# Surrogate-model predictions for possibly hypothetical materials (not calculations)

Sc$_{3}$CoSn$_{3}$ (space group Pnma), single Co ↔ Sn site swap, charge: 0 by ML-r²SCAN => E$_{f}$ (close antisite pair) 1.61 eV
InSbSe (space group P-3m1), (01-12) surface, from the bulk band edges by ML-r²SCAN => VBM depth below vacuum 4.76 eV
ThAsTe (space group P4/nmm), (100) surface by ML-RPBE => N adsorption energy (RPBE) -0.45 eV
KCrP2S7 (space group C2) by ML-r²SCAN => ΔE$_{f}$ -0.72 eV per atom
CuAu$_{2}$ (space group I4/mmm), (107) surface by ML-r²SCAN => E$_{vac}$ − E$_{F}$ 4.99 eV
amorphous ZrO$_{2}$ covered by largely disordered Lu$_{3}$W by ML-r²SCAN (remark: a learned potential made the glass) => W$_{sep}$ (unrelaxed) 5.17 J/m^2
Mn$_{2}$Ni$_{3}$TeO$_{6}$F$_{6}$ (space group P-1) by ML-r2SCAN+U and HSE06 => static dielectric constant 8.5
Na$_{4}$PbMg$_{2}$S$_{6}$ (space group Pm) by ML-r2SCAN+rVV10 => ΔE$_{f}$ -1.23 eV per atom
Fm-3m NiSi2(110) on I41/amd TiO2(112) by ML-r2SCAN+rVV10 with HSE06 band edges (remark: this method failed a lab check) => n-type barrier height 0.19 eV
K$_{2}$SrMnGa$_{2}$O$_{6}$ (space group Cc) by ML-r2SCAN+U and HSE06 => static dielectric constant 10.4
Ba2Ra2HfZrTe12 (space group Pm) by ML-r2SCAN+D4 => shear elastic modulus 15.5 GPa
TiV$_{4}$O$_{10}$ (space group C222$_{1}$) by ML-r2SCAN+U (remark: without LO-TO splitting) => maximum zone-center phonon frequency (no LO-TO splitting) 878 cm^-1
SrMgTe$_{2}$ (space group R-3m) by ML-r2SCAN+rVV10 (remark: without LO-TO splitting) => maximum zone-center phonon frequency (no LO-TO splitting) 212 cm^-1
CoTaSe3 (space group P21/m), Co and Ta on each other's sites, charge: 0 by ML-r2SCAN+rVV10 => E$_{f}$ (close antisite pair) 1.89 eV
glassy hafnium-antimony-tellurium (49 at.% Hf, 18 at.% Sb and 33 at.% Te) by ML-r2SCAN with HSE06's shift (remark: a learned potential made the glass; this method failed a lab check) => estimated Tauc gap 1.93 eV
glassy germanium-tellurium-selenium-sulfur (36 at.% Ge, 39 at.% Te, 20 at.% Se and 5 at.% S) by ML-r2SCAN with HSE06's shift (remark: a learned potential made the glass; this method failed a lab check) => estimated Tauc gap 0.71 eV
CaHfO3 (space group Pnma), neutral Hf vacancy, Hf-rich by ML-r²SCAN => E$_{f}$ 16.49 eV
SrAg$_{7}$Al$_{5}$ (space group Imm2), (010) surface by ML-RPBE => OH adsorption energy using the revised PBE functional of Hammer, Hansen and Nørskov -1.24 eV
SrZn$_{15}$SeS$_{15}$ (space group Pmc2$_{1}$), vacancy on the S sublattice (V$_\text{S}$) by ML-DD-RSH-CAM (remark: further charges may be stable) => (+/0) charge transition level above the VBM 2.30 eV
glassy In$_{16.4}$Ge$_{14.1}$Sc$_{6.7}$O$_{62.8}$ by ML-r²SCAN (remark: a learned potential made the glass) => static relative permittivity ε$_{r}$ 13.4
Nd$_{4}$Zn$_{3}$Sb$_{8}$ (space group P-42m), (110) surface by ML-RPBE => O adsorption energy (RPBE) -0.54 eV
dicalcium germanate (Ca$_{2}$GeO$_{4}$) (space group I4/mmm), Cl on the O site (Cl$_\text{O}$) by ML-HSE06 (remark: further charges may be stable) => (+/0) charge transition level above the VBM 4.89 eV
glassy Si$_{21.3}$Ti$_{5.7}$Mg$_{4.3}$Al$_{4.3}$O$_{64.5}$ by ML-r2SCAN+rVV10 (remark: a learned potential made the glass) => modulus of elasticity in tension 78 GPa
CsNaV2O6 (space group R-3m) by ML-r²SCAN (remark: without LO-TO splitting) => maximum zone-center phonon frequency (no LO-TO splitting) 1001 cm^-1
Pd (111)/Ti-terminated TiB$_{2}$ (0001) stack by ML-r2SCAN+rVV10 (remark: this method failed a lab check) => work of interfacial separation per unit area 5.72 J/m^2
Sc$_{3}$GaO$_{6}$ (space group P1), (110) surface by an ML model of the study of adsorption in HSE06 (starting from r2SCAN's structures) => energy of fluorine adsorption with the Heyd–Scuseria–Ernzerhof (HSE06) functional 0.99 eV
ordered Ba$_{0.5}$Sr$_{0.5}$Zn$_{4}$O$_{5}$ (space group Cmc2$_{1}$) by ML-r²SCAN => static dielectric constant 12.5
sodium perchlorate (NaClO$_{4}$) (space group Pnma) by ML-r²SCAN => average electron effective mass 0.61 m₀
Al$_{2}$ZnInCu$_{9}$ (space group R-3c) by ML-r²SCAN => ΔE$_{f}$ -0.08 eV per atom
MgAu (110)/Sr$_{2}$Ta$_{2}$O$_{7}$ (010) by ML-r2SCAN+rVV10 with HSE06 band edges (remark: this method failed a lab check) => n-type barrier height -0.02 eV
CsKTi6InAs8Au (space group R-3m) by ML-r2SCAN+rVV10 => shear elastic modulus 31.3 GPa
Ti6Co7Be (space group R-3), (10-10) surface by ML-r²SCAN => E$_{vac}$ − E$_{F}$ 3.87 eV